Machine-learning estimates, not calculations

Calculations on Ag interstitial migration in tetragonal zirconium oxide (2+ charge state) with ML-predicted HSE yield a migration barrier of 1.8 eV.
Calculations on the Be-Al pair (Be_Al–Al_O) in α-aluminium oxide (#167) with ML-predicted HSE yield a binding energy (positive means attraction) for Al_O[3+] + Be_Al[1−] → (Al_O-Be_Al)[2+] of 3.14 eV.
Calculations on Fe migration by the vacancy mechanism in SiC (P63mc) (4H, on Si's site, paired with a vacancy of Si, charge -2) with estimated r²SCAN yield a migration barrier of 3.5 eV.
With ML-HSE, we obtain for interstitial Cu next to interstitial Li in diamond cubic Si (Fd-3m) (remark: shallow levels aren't counted) an E(1+/2+) - E_VBM of 0.6 eV.
With ML-predicted HSE, we obtain for As migration by the interstitial mechanism in GaP (F-43m) (zinc-blende, charge -1) a migration barrier of 0.88 eV.
With ML-predicted HSE, we obtain for Br migration by the vacancy mechanism in ZnO (P63mc) (wurtzite, on O's site, paired with a vacancy of O, charge +3) a migration barrier of 1.69 eV.
Calculations on the S-F pair (S_N–F_N) in gallium(III) nitride with ML-estimated HSE (remark: shallow levels aren't counted) yield an E_CBM - E(1+/3+) of 1.26 eV.
Calculations on Sb interstitial migration in aluminium nitride (5+ charge state) with ML-estimated r²SCAN yield a migration barrier of 3.25 eV.
Calculations on the Sc-Ca pair (Sc_Zr–Ca_Hf) in hafnium zirconate (#7) (compositionally ordered alloy) with ML-estimated HSE yield a binding energy (positive means attraction) for Ca_Hf[0] + Sc_Zr[1−] → (Ca_Hf-Sc_Zr)[1−] of 0.48 eV.
Calculations on the N-F pair (N_i–F_O) in rutile stannic oxide (#136) with ML-predicted HSE yield a binding energy (positive means attraction) for F_O[1+] + N_i[3+] → (F_O-N_i)[4+] of -0.89 eV.
With estimated r²SCAN, we obtain for Ta interstitial migration in zinc-blende boron monoarsenide (1- charge state) a migration barrier of 2.49 eV.
With ML-HSE, we obtain for the Te-Sr pair (Te_O–Sr_Si) in α-quartz silicon dioxide a binding energy (positive means attraction) for Sr_Si[2−] + Te_O[0] → (Sr_Si-Te_O)[2−] of 1.32 eV.